Formula & Method & Remark & Unrelaxed work of separation [J/m²] \\
\hline
largely disordered ZrMn on amorphous HfO2 & ML-r2SCAN & a learned potential made the glass & 3.83 \\
AuCo/a-HfSiO$_4$ stack & ML-r2SCAN & a learned potential made the glass & 0.33 \\
crystalline Ti$_3$Hf/a-SiO$_2$ stack & ML-r2SCAN & a learned potential made the glass & 3.60 \\
Sb$_3$Ru/a-Al$_2$O$_3$ stack & ML-r2SCAN & a learned potential made the glass & 0.16 \\